{"compound": "Mg₂ZnTeO₆", "space_group": "R3", "method": "ML-DFT (r2SCAN)", "maximum thickness-shear electromechanical coupling coefficient k² [%]": 8.3}
{"compound": "BiTiAsO₆", "space_group": "C2", "method": "ML-r²SCAN+U and HSE06", "maximum thickness-shear electromechanical coupling coefficient k² [%]": 5.2}
{"compound": "La₂AgGaS₅", "space_group": "Cmc2₁", "method": "ML-DFT (r2SCAN)", "maximum thickness-shear electromechanical coupling coefficient k² [%]": 2.0}
{"compound": "Cs₂Li₂AuS₂O₉", "space_group": "P31c", "method": "ML-DFT (r2SCAN)", "maximum thickness-shear electromechanical coupling coefficient k² [%]": 2.5}
{"compound": "Sr₂ScInTe₅", "space_group": "Cmc2₁", "method": "ML-DFT (r2SCAN)", "maximum thickness-shear electromechanical coupling coefficient k² [%]": 0.9}
{"compound": "CsSr₄YAs₄", "space_group": "Pmn2₁", "method": "ML-r²SCAN+rVV10 and r²SCAN", "maximum thickness-shear electromechanical coupling coefficient k² [%]": 1.5}
{"compound": "Hf₄Zr₃Ti₂Ni₁₂Sb₁₂", "space_group": "P1", "method": "ML-r²SCAN+rVV10 and r²SCAN", "maximum thickness-shear electromechanical coupling coefficient k² [%]": 0.1}
{"compound": "ordered Mg₀.₇₅Hg₀.₂₅Se", "space_group": "P-43m", "method": "ML-r²SCAN+rVV10 and r²SCAN", "maximum thickness-shear electromechanical coupling coefficient k² [%]": 3.8}